# Machine-learning estimates for possibly hypothetical materials

Within ML-r2SCAN meta-GGA, a (0001)-oriented surface of manganese monoxide (MnO) (P63/mmc, No. 194) (from the bulk band edges) is found to have an IP of 4.76 eV.

The (001) surface of Ta7CuAs6Pd6C (I-4m2) was studied in ML-r2SCAN meta-GGA, where its WF equals 4.43 eV.

Within ML-r2SCAN+rVV10, SrNiSnS5 (C2/m, No. 12) is found to have an electron effective mass of 1.12 m₀.

Within ML-r2SCAN meta-GGA, Ni2Rh3Au (P21, No. 4) is found to have a formation enthalpy of 0.09 eV per atom.

Within ML-r2SCAN+rVV10 with HSE06 band edges, Na2Te(111) [Fm-3m] deposited on CaIn2P2(0001) [P63/mmc] is found to have a VBO (film relative to the substrate) of -1.92 eV.

Within ML-r2SCAN+rVV10 with HSE06 band edges, a Nb-on-Mo substitution (Nb_Mo) in molybdenum diselenide (MoSe2) (P63/mmc, No. 194) (remark: further charges may be stable) is found to have a (0/-) thermodynamic transition level above the valence band edge of 0.10 eV.

Within ML-r2SCAN with HSE06's shift, Si0.89Al0.05B0.06O1.945 glass (remark: a learned potential made the glass; this method failed a lab check) is found to have an estimated optical band gap (Tauc) of 7.86 eV.

strontium magnesium fluoride (SrMgF4) (P4/nbm, No. 125) was studied in ML-r2SCAN meta-GGA, where its mh* equals 7.3 m₀.